However they are worded, all statements below give machine-learned estimates of the named method's results, not calculations or measurements. Some random noise has been added.

The ML-predicted r2SCAN meta-GGA prediction for the solute segregation energy (energy with the dopant at its preferred interface site less that with it in the semiconductor) of one Ga atom in place of a host Ge atom at the interface between Ni2Si (Co2Si type) and Ge(100) (remark: an idealized interface) is -0.4 eV.
With the ML-predicted r2SCAN meta-GGA functional, the segregation energy for Se occupying one Si site in the interfacial region of Ga/Si(100) (remark: an idealized interface) works out to -2.6 eV.
ML-predicted r2SCAN meta-GGA predicts the segregation energy (negative when the best interface site is more stable than a site inside the semiconductor) for substitutional Sn at an interface site in the a-Hf0.6Mg0.4O1.6/Si(100) stack (remark: an idealized interface; a learned potential made the glass) to be about -0.3 eV.
Using ML-predicted r2SCAN meta-GGA, we find that the segregation energy for substitutional Te at the interface of Si(110) with an overlayer of Ca5Ge3 (relaxed from COD 1525750) (remark: an idealized interface) is -2.7 eV.
ML-predicted r2SCAN meta-GGA minimum segregation energy (interface minus semiconductor interior, at the most favourable site) for Ru at an interstitial site at the interface that SiGe(110) forms with Mn5Ge3 (remark: an idealized interface): -3.1 eV.
If ML-predicted r2SCAN meta-GGA is used for interstitial Zr at the plane of contact between a-Ga2O3 and Ge(100) (remark: an idealized interface; a learned potential made the glass), the resulting bulk-to-interface transfer energy (dopant energy at the best interface site minus that in the semiconductor) is -6.60 eV.
For the S-on-Si substitution at an interface site in the a-Y2O3/Si(100) stack (remark: an idealized interface; a learned potential made the glass), the dopant segregation energy (best interface site relative to the semiconductor interior, negative if the interface is preferred) at the ML-predicted r2SCAN meta-GGA level of theory is -0.92 eV.
The value we adopt for the ML-predicted r2SCAN meta-GGA energy of segregation (dopant at the optimal interface site minus dopant in the semiconductor) of an extra Cu atom between lattice sites at the buried interface of Na-covered Ge(110) (remark: an idealized interface) is -1.1 eV.
For a substitutional B atom at the a-Sc0.9Si0.1O1.55/Ge(100) interface (remark: an idealized interface; a learned potential made the glass), the interface segregation energy at the ML-predicted r2SCAN meta-GGA level of theory is -1.62 eV.
We report the ML-predicted r2SCAN meta-GGA segregation energy (dopant energy at the best interface site minus that inside the semiconductor) for an interface between Hf3Si2 and Si(111) containing Se on a host lattice site (remark: an idealized interface) as about -2.23 eV.
Applied to the ZrSi2 (C49)/Si(110) heterointerface hosting Bi on a host lattice site (remark: an idealized interface), ML-predicted r2SCAN meta-GGA gives the segregation energy per atom (most stable interface position minus a position inside the semiconductor) as about -1.73 eV.
For the dopant segregation energy for Mg on a host lattice site where In (body-centred tetragonal) meets Si(110) (remark: an idealized interface), the ML-predicted r2SCAN meta-GGA value is about -2.44 eV.
